Estimated by a model fitted to DFT

ML-HSE06 hybrid DFT predicts that a Nb–Mn defect pair (Nb_{Zn}–Mn_{i}) in zinc-blende ZnS (F-43m) has a binding energy (positive if they attract) (Nb_Zn(+1) + Mn_i(+1) → Nb_Zn–Mn_i(+2)) of -0.02 eV.
surrogate HSE06 hybrid DFT predicts that an Y–vacancy defect pair (Y_{Sc}–V_{Sc}) in cubic scandium sesquioxide (Ia-3) has a binding energy (positive if they attract) (Y_Sc(0) + v_Sc(+1) → Y_Sc–v_Sc(+1)) of 0.38 eV.
ML-HSE06 hybrid DFT predicts that a Cu–Cu defect pair (Cu_{i}–Cu_{i}) in theta-aluminum(III) oxide has a binding energy (positive if they attract) (between neutral defects) of 2.25 eV.
ML-estimated HSE06 hybrid DFT predicts that interstitial Co next to interstitial H in InGaZnO4 (P2/m) (an ordered alloy) has a binding energy (positive if they attract) (between neutral defects) of -0.13 eV.
surrogate HSE06 hybrid DFT predicts that a vacancy–vacancy defect pair (V_{Ga}–V_{Ga}) in alpha-gallium mononitride has a binding energy (positive if they attract) (v_Ga(0) + v_Ga(0) → v_Ga–v_Ga(0)) of 1.22 eV.
ML-estimated HSE06 hybrid DFT predicts that a B–vacancy defect pair (B_{Si}–V_{Si}) in beta-trisilicon tetranitride (P63/m) has a binding energy (positive if they attract) (B_Si(-1) + v_Si(0) → B_Si–v_Si(-1)) of 0.75 eV.
surrogate HSE06 hybrid DFT gives F on O's site next to interstitial vanadium (V, which isn't a vacancy) in monoclinic HfO2 (P21/c) a binding energy (positive if they attract) (Fermi level at mid-gap) of -0.46 eV.
surrogate HSE06 hybrid DFT gives a Si–Cl defect pair (Si_{Al}–Cl_{i}) in wurtzite aluminium nitride (P63mc) a binding energy (positive if they attract) (Fermi level at the valence band's top) of -0.46 eV.
surrogate HSE06 hybrid DFT predicts that a Ca–N defect pair (Ca_{Ga}–N_{As}) in CuAu-I ordered As2GaIn (P-4m2) (ordered arrangement of the alloy atoms) has a binding energy (positive if they attract) (between neutral defects) of 0.83 eV.
estimated HSE06 hybrid DFT predicts that a Ni–Zn defect pair (Ni_{i}–Zn_{i}) in zincite (zinc monoxide) has a binding energy (positive if they attract) (Ni_i(0) + Zn_i(+2) → Ni_i–Zn_i(+2)) of 0.28 eV.
surrogate HSE06 hybrid DFT gives a Zn–O defect pair (Zn_{Zr}–O_{i}) in HfZrO4 (hafnium zirconate) (Pc) (ordered arrangement of the alloy atoms) a binding energy (positive if they attract) (Fermi level at the host's own trapped hole's level) of 1.12 eV.
estimated HSE06 hybrid DFT gives a B–Li defect pair (B_{Ti}–Li_{Ti}) in tetragonal strontium titanium trioxide (I4/mcm) a binding energy (positive if they attract) (B_Ti(-1) + Li_Ti(-1) → B_Ti–Li_Ti(-2)) of 0.48 eV.
surrogate HSE06 hybrid DFT gives a Mg–Cu defect pair (Mg_{Si}–Cu_{i}) in quartz (silicon(IV) oxide) (P3221) a binding energy (positive if they attract) (Mg_Si(0) + Cu_i(+1) → Mg_Si–Cu_i(+1)) of 2.98 eV.
ML-HSE06 hybrid DFT predicts that F on C's site next to interstitial Be in 4H-SiC (P63mc) has a binding energy (positive if they attract) (F_C(+1) + Be_i(0) → F_C–Be_i(+1)) of 1.68 eV.
estimated HSE06 hybrid DFT predicts that a Cd–Nb defect pair (Cd_{Ga}–Nb_{Ga}) in zinc-blende gallium monoarsenide has a binding energy (positive if they attract) (Cd_Ga(-1) + Nb_Ga(0) → Cd_Ga–Nb_Ga(-1)) of 0.08 eV.
ML-predicted HSE06 hybrid DFT predicts that an As–Li defect pair (As_{N}–Li_{Si}) in sinoite (disilicon dinitride oxide) has a binding energy (positive if they attract) (As_N(+1) + Li_Si(0) → As_N–Li_Si(+1)) of 4.75 eV.